Machine-learning estimates, not calculations

rubidium hexachlorotellurate (100) on an OsAl2 (001) substrate by ML-estimated r²SCAN+rVV10 -> separation work 0.39 J/m²
AlInN2 (010) [wurtzite (10-10)] on an argon (100) substrate by ML-estimated r²SCAN+rVV10 -> separation work 0.17 J/m²
iridium (110) on a ruthenium (10-10) substrate by ML-estimated r²SCAN+rVV10 -> separation work 5.45 J/m²
lithium (100) on a barium hexafluorosilicate (11-20) substrate by ML-estimated r²SCAN+rVV10 (remark: this method failed a lab check: work of separation) -> separation work 0.69 J/m²